Surrogate-model predictions

ML-predicted HSE gives a pair made of a substitutional Te impurity at the Se site and a substitutional Ti impurity at the W site in 2H-WSe₂ a binding energy (positive if they attract) (Te_Se(0) + Ti_W(-1) → Te_Se–Ti_W(-1)) of 0.08 eV.
estimated HSE predicts that a pair made of a lattice vacancy and an interstitial Li atom in diamond (C) has a binding energy (positive if they attract) (v_C(-2) + Li_i(0) → v_C–Li_i(-2)) of 6.71 eV.
ML-HSE gives a pair made of the Ga vacancy and an interstitial Cr atom in wurtzite GaN in P6₃mc (remark: shallow levels aren't counted) a transition level above valence band (+2/+1) of 0.46 eV.
surrogate HSE gives Ag on Al's site next to a vacancy of N in wurtzite AlN in P63mc a binding energy (positive if they attract) (Ag_Al(-2) + v_N(+1) → Ag_Al–v_N(-1)) of 2.85 eV.
ML-estimated HSE gives vacancy-mediated Sr diffusion on the C sublattice in SiC in P6₃mc (4H, q=+2) a migration barrier of 4.55 eV.
estimated HSE gives a pair made of a substitutional Ga impurity at the Zr site and an interstitial Cu atom in monoclinic ZrO₂ in P2₁/c a binding energy (positive if they attract) (between neutral defects) of 4.77 eV.
ML-r²SCAN predicts that N hopping between interstitial positions in HfO₂ in Pca2₁ (polar orthorhombic, q=+1) has a migration barrier of 1.24 eV.
ML-predicted HSE predicts that a pair made of N at a substitutional site and the Ge self-interstitial in diamond-cubic Ge in Fd-3m (remark: shallow levels aren't counted) has a transition level below conduction band (+1/-1) of 0.1 eV.
ML-predicted HSE predicts that a pair made of a substitutional As impurity at the Si site and an interstitial Na atom in alpha-quartz SiO₂ in P3₂21 (remark: shallow levels aren't counted) has a transition level above valence band (+1/0) of 3 eV.
estimated HSE gives a pair made of a substitutional As impurity at the N site and a substitutional Ca impurity at the B site in c-BN (remark: shallow levels aren't counted) a transition level above valence band (+2/+1) of 0.72 eV.
ML-estimated HSE gives Cu hopping between interstitial positions in ZrHfO₄ in Pc (ordered ferroelectric, q=+2) a migration barrier of 1.62 eV.
ML-predicted HSE gives a pair made of a substitutional Sc impurity at the Zn site and an interstitial Na atom in zincite (ZnO) a binding energy (positive if they attract) (Sc_Zn(+1) + Na_i(+1) → Sc_Zn–Na_i(+2)) of -0.48 eV.